Estimated by a model fitted to DFT

With ML-predicted HSE06, we obtain for the 1NN complex of N substituting for O with an interstitial N atom in monoclinic ZrO2 (remark: shallow levels aren't counted) a transition level above valence band (0/-2) of 3.25 eV.
Calculations on substitutional yttrium on the gallium sublattice beside substitutional arsenic on the nitrogen sublattice in wurtzite GaN with estimated HSE06 (remark: shallow levels aren't counted) yield a thermodynamic charge transition level (+2/+1) from the valence band of 0.12 eV.
With ML-HSE06, we obtain for scandium replacing a hafnium atom next to selenium substituting for oxygen in m-HfO2 (remark: shallow levels aren't counted) a thermodynamic +1/-1 level above the valence band of 2.19 eV.
With ML-HSE06, we obtain for a Be_Al substitution paired with a Ge atom occupying an Al site in α-Al2O3 (remark: shallow levels aren't counted) a position of the 0/-2 level above the VBM of 6.08 eV.